# Neural-network predictions for known or invented materials

ML-r2SCAN+rVV10 run on NaCBr3 [R3c, rhombohedral] finished: electron effective mass = 1.99 m_e
ML-HSE06 run on amorphous Ge32Sb57Te11 (remark: a learned potential made the glass) finished: predicted bandgap energy with band tails omitted = 1.20 eV
ML-r2SCAN+rVV10 run on I-42d MgGeAs2(100) on F-43m YPtSb(110) (remark: this method failed a lab check) finished: work of separation = 1.49 J/m2
an ML model of a learned potential run on a-(SrO)0.701(SiO2)0.268(La2O3)0.031 finished: dens. = 4.18 g cm⁻³
ML-r2SCAN+rVV10 with HSE06 band edges run on rhombohedral KDyS2(0001)/tetragonal BaWO4(101) (remark: 4f levels left out) finished: VBO (film relative to the substrate) = 2.77 eV
ML-r2SCAN+rVV10 run on Ga6TiSc3Hf2Ge12 [R-3m, rhombohedral] finished: predicted energy gap = 0.00 eV
ML-r2SCAN run on Zn2Pd10Y [Cmc21, orthorhombic] finished: predicted energy gap = 0.00 eV
an ML model of a dielectric-dependent hybrid + SOC run on Ba0.5Sr0.5Ti0.5Ge0.5O3/SrSnO3 interface, strained to SrTiO3 (001) (remark: this method failed a lab check) finished: CBO (second layer relative to the first layer) = -0.72 eV
ML-r2SCAN+D3 run on a-Ga11Si16Sb14Te20S39 (at.%) (remark: a learned potential made the glass) finished: predicted bandgap energy with band tails omitted = 1.58 eV
ML-r2SCAN+U and HSE06 run on NbSnFeO6 [P42nm, tetragonal] finished: high-frequency dielectric constant ε∞ = 5.08
ML-r2SCAN run on HfSc2O5 [Pnma, orthorhombic] finished: electronic contribution to the dielectric constant from r2SCAN = 4.97
ML-r2SCAN run on YRu2B2 [Fddd], (103) surface finished: surface formation energy = 2.07 J/m2
ML-r2SCAN, quasi-harmonic to first order run on Ti3Ni4Ge2Ga2 [Immm, orthorhombic] finished: direction-averaged linear expansion coefficient αL(300 K) computed with the r2SCAN functional = 10.4 ×10⁻⁶ K⁻¹
ML-r2SCAN run on LaSeF [P4/nmm, tetragonal] finished: static dielectric constant ε0 = 17.2
ML-r2SCAN+rVV10 run on CdMgSeS [P63, hexagonal] finished: hole eff. mass = 1.27 m_e
ML-r2SCAN+rVV10 run on Cr(110) on a PtCoO2(01−12) substrate (remark: this method failed a lab check) finished: work of separation = 3.60 J/m2